## CsZnGaP2 [C2/m]
ML-r2SCAN+rVV10 results
average electron effective mass: 0.3 m₀

## olshanskyite (Ca₂[B₃O₃(OH)₆](OH)·3H₂O)
ML-DFT (r2SCAN) results
average electron effective mass: 0.6 m₀

## strontium magnesium beryllium hydride Sr₃Mg₄Be₂H₁₈ [#20]
ML-DFT (r2SCAN) results
average electron effective mass: 0.7 m₀

## Au₆CoO₁₆S₂ [#5]
ML-r2SCAN+U results
average electron effective mass: 2.2 m₀